Estimated by a model fitted to DFT

surrogate hybrid DFT (HSE06) gives a Si–Zn defect pair (SiSe–ZnW) in 2H-tungsten diselenide a pair binding energy for Fermi level at the valence band maximum (positive = bound) of 1.37 eV.
ML-predicted hybrid DFT (HSE06) predicts that a F–K defect pair (FAs–KAl) in B3 aluminum arsenide has a pair binding energy for F(As)⁰ + K(Al)²⁻ ⇌ (F(As)-K(Al))²⁻ (positive = bound) of 1.95 eV.
ML-hybrid DFT (HSE06) gives a Be–F defect pair (Be(C)–Fᵢ) in cubic carbon (C) (space group Fd3̄m, #227) a pair binding energy for Be(C)⁺ + Fᵢ⁻ ⇌ (Be(C)-Fᵢ)⁰ (positive = bound) of 3.48 eV.
ML-hybrid DFT (HSE06) predicts that a C–Ge defect pair (CO–GeMg) in cubic magnesia (MgO) (space group Fm3̄m, #225) has a pair binding energy for C(O)²⁻ + Ge(Mg)⁰ ⇌ (C(O)-Ge(Mg))²⁻ (positive = bound) of 1.7 eV.